Surrogate-model predictions

## monoclinic HfO2 [P21/c], Na on Hf's site next to interstitial N
surrogate HSE06 results
remark: shallow levels aren't counted
transition level above valence band (-1/-2): 2.81 eV

## monoclinic zirconium dioxide, complex of interstitial vanadium and Zr-site Zn
ML-HSE06 results
binding energy (positive if they attract) (Zn_Zr(-2) + vanadium_i(+3) → Zn_Zr–vanadium_i(+1)): 2.48 eV

## wurtzite BeO [P63mc], C on O's site next to Zr on Be's site
ML-estimated HSE06 results
binding energy (positive if they attract) (C_O(+2) + Zr_Be(+2) → C_O–Zr_Be(+4)): -1.19 eV

## 2H-molybdenum disulphide, Hᵢ-Y_Mo
estimated HSE06 results
binding energy (positive if they attract) (Y_Mo(-2) + H_i(+1) → Y_Mo–H_i(-1)): 1.26 eV

## zinc-blende gallium arsenide, Fᵢ-Fᵢ
ML-HSE06 results
remark: shallow levels aren't counted
transition level below conduction band (0/-2): 0.58 eV

## 3C-SiC [F-43m], S on Si's site next to Sb on C's site
ML-predicted HSE06 results
binding energy (positive if they attract) (S_Si(+2) + Sb_C(+1) → S_Si–Sb_C(+3)): -0.84 eV

## Cu2O [Pn-3m], Ti on Cu's site next to a vacancy of O
ML-predicted HSE06 results
binding energy (positive if they attract) (Ti_Cu(-1) + v_O(0) → Ti_Cu–v_O(-1)): 0.3 eV

## h-boron nitride, Cl_N-Ba_B
ML-predicted HSE06 results
binding energy (positive if they attract) (Fermi level at mid-gap): 3.79 eV